Estimated by a model fitted to DFT

When interstitial Ge diffusion in fluorite-type CaF<sub>2</sub> (#225) (4+ charge state) is calculated with ML-estimated r2SCAN, the migration barrier is 2.39 eV.

When the Sb–Fe complex (SbGe–FeGe) in rutile GeO<sub>2</sub> is calculated with surrogate HSE06, the binding energy for Fe<sub>Ge</sub><sup>0</sup> + Sb<sub>Ge</sub><sup>+</sup> -> (Fe<sub>Ge</sub>-Sb<sub>Ge</sub>)<sup>+</sup> (isolated defects minus complex) is 0.19 eV.

We ran ML-HSE06 on Te on Ge's site next to interstitial Ge in diamond-cubic Ge (Fd-3m) (remark: shallow levels aren't counted) and found that its ε(2+/+) − E<sub>v</sub> is 0.47 eV.

We ran ML-predicted r2SCAN on interstitial Zr diffusion in anatase TiO<sub>2</sub> (#141) (2+ charge state) and found that its migration barrier is 1.37 eV.

We ran ML-estimated r2SCAN on C migration by the interstitial mechanism in In2O3 (Ia-3) (bixbyite, charge -2) and found that its migration barrier is 2.04 eV.

When the Sn–Se complex (SnC–SeC) in cubic diamond (C) is calculated with surrogate HSE06, the binding energy for E<sub>F</sub> = E<sub>v</sub> + E<sub>g</sub>/2 (isolated defects minus complex) is -1.37 eV.

We ran ML-HSE06 on N on O's site next to Y on Ga's site in InGaZnO4 (P2/m) (an ordered alloy) and found that its binding energy for N<sub>O</sub><sup>2+</sup> + Y<sub>Ga</sub><sup>0</sup> -> (N<sub>O</sub>-Y<sub>Ga</sub>)<sup>2+</sup> (isolated defects minus complex) is 0.26 eV.

When interstitial Mn diffusion in polar orthorhombic HfO<sub>2</sub> (#29) (2+ charge state) is calculated with estimated HSE06, the migration barrier is 2.74 eV.

When interstitial vanadium diffusion in zinc-blende InP (#216) (2+ charge state) is calculated with ML-predicted r2SCAN, the migration barrier is 1.4 eV.

When the Be–vacancy complex (Be<sub>i</sub>–V<sub>Si</sub>) in Si-I is calculated with ML-HSE06 (remark: shallow levels aren't counted), the ε(+/0) − E<sub>v</sub> is 0.35 eV.

When As on N's site next to Ti on Si's site in beta-Si3N4 (P63/m) is calculated with ML-estimated HSE06, the binding energy for As<sub>N</sub><sup>+</sup> + Ti<sub>Si</sub><sup>0</sup> -> (As<sub>N</sub>-Ti<sub>Si</sub>)<sup>+</sup> (isolated defects minus complex) is 0.46 eV.

We ran ML-estimated r2SCAN on interstitial Cr diffusion in wurtzite ZnO (#186) (2+ charge state) and found that its migration barrier is 0.83 eV.

When the H–Mg complex (H<sub>i</sub>–Mg<sub>Ga</sub>) in zinc-blende GaSb (#216) is calculated with surrogate HSE06, the binding energy for E<sub>F</sub> = E<sub>v</sub> + E<sub>g</sub>/2 (isolated defects minus complex) is 0.5 eV.

When Ca on Al's site next to La on Al's site in θ-Al2O3 (C2/m) is calculated with ML-HSE06 (remark: shallow levels aren't counted), the ε(+/0) − E<sub>v</sub> is 0.66 eV.

We ran ML-predicted HSE06 on the Na–Zn complex (Na<sub>i</sub>–Zn<sub>Si</sub>) in low quartz (SiO<sub>2</sub>) (remark: shallow levels aren't counted) and found that its ε(0/-) − E<sub>v</sub> is 1.74 eV.

We ran ML-estimated r2SCAN on Ar migration by the interstitial mechanism in AlN (P63mc) (wurtzite, charge 0) and found that its migration barrier is 0.88 eV.

We ran ML-r2SCAN on interstitial Pt diffusion in rhombohedral LiTaO<sub>3</sub> (#161) (2+ charge state) and found that its migration barrier is 2.11 eV.

When the Ni–H complex (Ni<sub>i</sub>–H<sub>i</sub>) in 2H-WS<sub>2</sub> is calculated with ML-HSE06 (remark: shallow levels aren't counted), the ε(+/0) − E<sub>v</sub> is 0.67 eV.

When the Ge–Be complex (GeSn–BeSn) in rutile SnO<sub>2</sub> (#136) is calculated with ML-estimated HSE06, the binding energy for Be<sub>Sn</sub><sup>-</sup> + Ge<sub>Sn</sub><sup>0</sup> -> (Be<sub>Sn</sub>-Ge<sub>Sn</sub>)<sup>-</sup> (isolated defects minus complex) is 0.26 eV.

When the W–Al complex (WZr–AlZr) in baddeleyite (ZrO<sub>2</sub>) is calculated with ML-HSE06 (remark: shallow levels aren't counted), the ε(2+/+) − E<sub>v</sub> is 0.53 eV.

When the Fe–C complex (Fe<sub>i</sub>–C<sub>Se</sub>) in cubic ZnSe is calculated with ML-HSE06, the binding energy for n-type limit, E<sub>F</sub> = E<sub>c</sub> (isolated defects minus complex) is 0.64 eV.

When the Mo–La complex (MoZn–LaZn) in sphalerite (ZnS) is calculated with ML-estimated HSE06, the binding energy for La<sub>Zn</sub><sup>+</sup> + Mo<sub>Zn</sub><sup>+</sup> -> (La<sub>Zn</sub>-Mo<sub>Zn</sub>)<sup>2+</sup> (isolated defects minus complex) is -0.19 eV.

We ran ML-HSE06 on a vacancy of Ga next to interstitial Li in wurtzite GaN (P63mc) and found that its binding energy for V<sub>Ga</sub><sup>3-</sup> + Li<sub>i</sub><sup>+</sup> -> (V<sub>Ga</sub>-Li<sub>i</sub>)<sup>2-</sup> (isolated defects minus complex) is 3.37 eV.

When interstitial Mo diffusion in β-Ga<sub>2</sub>O<sub>3</sub> (#12) (3+ charge state) is calculated with ML-HSE06, the migration barrier is 1.44 eV.

When the Co–Y complex (Co<sub>i</sub>–Y<sub>Zn</sub>) in cubic ZnTe is calculated with estimated HSE06, the binding energy for Y<sub>Zn</sub><sup>+</sup> + Co<sub>i</sub><sup>0</sup> -> (Y<sub>Zn</sub>-Co<sub>i</sub>)<sup>+</sup> (isolated defects minus complex) is 0.21 eV.

When the C–Au complex (C<sub>i</sub>–Au<sub>Si</sub>) in 4H-SiC is calculated with ML-predicted HSE06 (remark: shallow levels aren't counted), the ε(+/0) − E<sub>v</sub> is 1.03 eV.

We ran ML-estimated HSE06 on the O–P complex (O<sub>i</sub>–P<sub>S</sub>) in 2H-MoS<sub>2</sub> (remark: shallow levels aren't counted) and found that its ε(0/-) − E<sub>v</sub> is 0.19 eV.

We ran estimated r2SCAN on diffusion of O-site Te via O vacancies in zircon-type HfSiO<sub>4</sub> (#141) (neutral charge state) and found that its migration barrier is 4.23 eV.

When the Sc–La complex (ScZr–LaZr) in zircon-type ZrSiO<sub>4</sub> is calculated with surrogate HSE06, the binding energy for La<sub>Zr</sub><sup>-</sup> + Sc<sub>Zr</sub><sup>-</sup> -> (La<sub>Zr</sub>-Sc<sub>Zr</sub>)<sup>2-</sup> (isolated defects minus complex) is -0.24 eV.

When a vanadium interstitial defect paired with a Ge vacancy in zinc-blende Si<sub>0.5</sub>Ge<sub>0.5</sub> (#216) (an ordered alloy) is calculated with surrogate HSE06 (remark: shallow levels aren't counted), the E<sub>c</sub> − ε(0/-) is 0.75 eV.

When Fe on Zr's site next to Zn on Hf's site in HfZrO4 (Pc) (an ordered alloy) is calculated with estimated HSE06, the binding energy for n-type limit, E<sub>F</sub> = E<sub>c</sub> (isolated defects minus complex) is -0.81 eV.

We ran ML-estimated HSE06 on F on O's site next to interstitial vanadium (V, which isn't a vacancy) in wurtzite BeO (P63mc) and found that its binding energy for F<sub>O</sub><sup>+</sup> + vanadium<sub>i</sub><sup>0</sup> -> (F<sub>O</sub>-vanadium<sub>i</sub>)<sup>+</sup> (isolated defects minus complex) is 1.03 eV.